1. phosphorus (P) in #64, dilute boron at a substitutional site: ML-r²SCAN+rVV10 heat of solution from its element 0.9 eV
2. iridium (Ir) in #225, In at infinite dilution: ML-DFT (r2SCAN) heat of solution from its element 0.5 eV
3. rhodium (Rh), Co at infinite dilution: ML-DFT (r2SCAN) heat of solution from its element 0.2 eV